{"formula": "HgRb2Cl2F2", "sg": "#55", "xc": "ML-r²SCAN", "conduction-band effective mass [mₑ]": 0.7}
{"formula": "TlCl2", "sg": "#139", "xc": "ML-r2SCAN+rVV10", "conduction-band effective mass [mₑ]": 0.8}